rhombohedral RbPrS2 (#166) by ML-r2SCAN+rVV10 → max. phonon frequency 285 cm^-1
rhombohedral MnSe6Cl3 (#167) by ML-r2SCAN+rVV10 → max. phonon frequency 284 cm^-1
trigonal V10Si6P (#162) by ML-DFT-r2SCAN → max. phonon frequency 506 cm^-1
monoclinic CaAs2P6Pd (#5) by ML-DFT-r2SCAN → max. phonon frequency 474 cm^-1
Zr2N2S (P63/mmc) by ML-DFT-r2SCAN → max. phonon frequency 703 cm^-1
monoclinic SnBr2 (#12) by ML-r2SCAN+rVV10 → max. phonon frequency 175 cm^-1
orthorhombic AuIn4 (#68) by ML-DFT-r2SCAN → max. phonon frequency 140 cm^-1
Y2MoO6 (C2/c) by ML-DFT-r2SCAN → max. phonon frequency 900 cm^-1
MgMnGe2O6 (C2/c) by ML-r2SCAN+U → max. phonon frequency 881 cm^-1
triclinic Li6ScIrF13 (#1) by ML-DFT-r2SCAN → max. phonon frequency 660 cm^-1
triclinic Zn2Mn3O8 (#1) by ML-r2SCAN+U → max. phonon frequency 737 cm^-1
tetragonal Cu2MgSnTe4 (#82) by ML-r2SCAN+rVV10 → max. phonon frequency 267 cm^-1
monoclinic Sn2MoO6 (#9) by ML-r2SCAN+U → max. phonon frequency 771 cm^-1
KNaCoSe2 (Pnn2) by ML-r2SCAN+rVV10 → max. phonon frequency 257 cm^-1
NiIn2O4 (Imma) by ML-r2SCAN+U → max. phonon frequency 642 cm^-1
cubic LiCu (#227) by ML-DFT-r2SCAN → max. phonon frequency 397 cm^-1
tetragonal RhV2Ga4 (#139) by ML-DFT-r2SCAN → max. phonon frequency 302 cm^-1
K2Cu2O(SO4)2 (P42) by ML-DFT-r2SCAN → max. phonon frequency 1250 cm^-1
tetragonal LiBiOSe (#129) by ML-DFT-r2SCAN → max. phonon frequency 559 cm^-1
tetragonal KBiF4 (#88) by ML-DFT-r2SCAN → max. phonon frequency 422 cm^-1
triclinic Sr5NiTeSe6O21 (#2) by ML-DFT-r2SCAN → max. phonon frequency 872 cm^-1
Nd2CdO4 (C2/m) by ML-DFT-r2SCAN → max. phonon frequency 636 cm^-1
trigonal BiTaRuO6 (#149) by ML-DFT-r2SCAN → max. phonon frequency 725 cm^-1
CaPd2 (Fd-3m) by ML-DFT-r2SCAN → max. phonon frequency 241 cm^-1